ML estimates for known or invented materials:

Compound; Method; Remark; Density [g/cm³]
amorphous LaTiTaOx (La:Ti:Ta = 62:23:15); ML-r2SCAN+rVV10; a learned potential made the glass; 6.19
amorphous La47Si40Fe13 oxide; ML-r2SCAN+rVV10; a learned potential made the glass; 4.85
amorphous ZrLuOx (Zr:Lu = 83:17); ML-r2SCAN+rVV10; a learned potential made the glass; 6.14
amorphous HfNbBiOx (Hf:Nb:Bi = 53:31:16); ML-r2SCAN+rVV10; a learned potential made the glass; 7.65
amorphous TaBPOx (Ta:B:P = 69:19:12); ML-r2SCAN+rVV10; a learned potential made the glass; 6.03
amorphous SrHfAlSiOx (Sr:Hf:Al:Si = 33:24:24:19); ML-r2SCAN+rVV10; a learned potential made the glass; 4.95
amorphous Y46Hf33Ta21 oxide; ML-r2SCAN+rVV10; a learned potential made the glass; 7.38
Co–Ta–B glass (79 at.% Co, 9 at.% Ta and 12 at.% B); ML-DFT-r2SCAN; a learned potential made the glass; 9.86
amorphous NaYMgPOx (Na:Y:Mg:P = 34:27:22:17); ML-r2SCAN+rVV10; a learned potential made the glass; 3.54
amorphous Al-Si-Hf-O-N (cation ratio Al:Si:Hf = 50:37:13, N/(N+O) = 0.15); ML-r2SCAN+rVV10; a learned potential made the glass; 3.88
amorphous GaAlSiZnOx (Ga:Al:Si:Zn = 70:15:8:7); ML-r2SCAN+rVV10; a learned potential made the glass; 4.67
amorphous TaLaSiOx (Ta:La:Si = 80:17:3); ML-r2SCAN+rVV10; a learned potential made the glass; 7.29
amorphous Ge–Sb–Se (11 at.% Ge, 13 at.% Sb and 76 at.% Se); ML-r2SCAN+rVV10; a learned potential made the glass; 4.55
amorphous Ge-B-O-N (cation ratio Ge:B = 73:27, N/(N+O) = 0.7); ML-r2SCAN+rVV10; a learned potential made the glass; 4.11
amorphous Ge–Si–Te (8 at.% Ge, 22 at.% Si and 70 at.% Te); ML-r2SCAN+rVV10; a learned potential made the glass; 4.71
amorphous Fe76Pt24 oxide; ML-r2SCAN+rVV10; a learned potential made the glass; 6.40